Surrogate-model predictions

According to estimated DFT (r2SCAN), interstitial helium (He$_{i}$) diffusion in 3C-silicon carbide (space group F$\bar{4}$3m, No. 216) (+2 charge state) has a migration barrier of 1.86 eV.